At the ML-DFT (r2SCAN) level, CaMg3GeN4 (space group Cm) shows a maximum ωLO(Γ) of 771 cm-1. At the ML-r2SCAN+rVV10 level, ScAsSe2S2 (space group P-1) shows a maximum ωLO(Γ) of 423 cm-1. At the ML-DFT (r2SCAN) level, MnIn2SeS3 (space group P1) shows a maximum ωLO(Γ) of 337 cm-1. According to ML-DFT (r2SCAN), RbMnO4 (rubidium permanganate) (space group Pnma) has a maximum ωLO(Γ) of 1039 cm-1. At the ML-DFT (r2SCAN) level, LiZnP (lithium zinc phosphide) (space group P4/nmm) shows a maximum ωLO(Γ) of 403 cm-1. At the ML-DFT (r2SCAN) level, CsSe2(SbO4)3 (space group C2/c) shows a maximum ωLO(Γ) of 894 cm-1. According to ML-r2SCAN+U, FeTiSnO6 (space group P21/c) has a maximum ωLO(Γ) of 766 cm-1. At the ML-r2SCAN+rVV10 level, CaSb2F12 (space group C2) shows a maximum ωLO(Γ) of 707 cm-1. At the ML-DFT (r2SCAN) level, Na3AlO3 (space group C2/m) shows a maximum ωLO(Γ) of 848 cm-1. According to ML-DFT (r2SCAN), NaScSeS (space group Cm) has a maximum ωLO(Γ) of 345 cm-1. At the ML-DFT (r2SCAN) level, Al2SbAs (space group I-42d) shows a maximum ωLO(Γ) of 371 cm-1. At the ML-r2SCAN+rVV10 level, Cd(SH)Cl (space group P63mc) shows a maximum ωLO(Γ) of 2879 cm-1. According to ML-DFT (r2SCAN), MgNi2TeO6 (space group C2/c) has a maximum ωLO(Γ) of 749 cm-1. According to ML-DFT (r2SCAN), NaBaZrCl7 (space group Pnma) has a maximum ωLO(Γ) of 341 cm-1. At the ML-r2SCAN+U level, NiSc4B2O10 (space group P21/c) shows a maximum ωLO(Γ) of 1121 cm-1. At the ML-DFT (r2SCAN) level, BaCa2V2O8 (space group R-3) shows a maximum ωLO(Γ) of 925 cm-1. According to ML-DFT (r2SCAN), Rb4FeN2 (space group P-1) has a maximum ωLO(Γ) of 801 cm-1. According to ML-DFT (r2SCAN), LiMg8Ag7Se8F8 (space group R3) has a maximum ωLO(Γ) of 445 cm-1. According to ML-r2SCAN+rVV10, Pb3RhS4Br (space group Pnma) has a maximum ωLO(Γ) of 348 cm-1. At the ML-DFT (r2SCAN) level, Y3AlGa4O12 (space group P21) shows a maximum ωLO(Γ) of 797 cm-1. According to ML-DFT (r2SCAN), Y2ZrS5 (space group Pnma) has a maximum ωLO(Γ) of 373 cm-1. At the ML-r2SCAN+U level, KTi2NbOsO9 (space group Pmn21) shows a maximum ωLO(Γ) of 888 cm-1. According to ML-DFT (r2SCAN), SrBaO2 (space group Pna21) has a maximum ωLO(Γ) of 473 cm-1. According to ML-r2SCAN+rVV10, LiNaPH (space group P3m1) has a maximum ωLO(Γ) of 2315 cm-1.